Learned estimates of DFT results (not simulated directly):

ML-r2SCAN run on Ti3Be4SiN8 in P21, at 300 K finished: lattice thermal diffusivity = 11.0 mm²/s
ML-r2SCAN run on CaCeNpO₈Pa in P1 finished: highest polar longitudinal frequency = 690 cm-1
ML-r2SCAN run on Sc-Mg-Pt-Zn compound Sc₂MgPt₂Zn in Ibam finished: volume = 18.2 Å³/atom
ML-r2SCAN run on yttrium zirconium arsenide YZrAs₂ in Fmmm finished: reflectance (633 nm) = 33.7 %
ML-r2SCAN run on Ca-Mg-Al-Sn compound Ca₃Mg₂Al₂Sn₃ in P3m1 finished: transverse sound speed = 3.01 km/s
ML-r2SCAN run on La-Pt-Ga compound La₅PtGa₂ in Cmmm finished: lowest plasmon = 11.5 eV
ML-r²SCAN+rVV10 run on rubidium gadolinium silver selenide RbGd₂AgSe₄ in Cmcm, (110)-oriented surface finished: tensile surface stress averaged over directions = 0.31 N/m
ML-r2SCAN run on LaTbNi8Sn4 in P-43m finished: reflectance (633 nm) = 52.3 %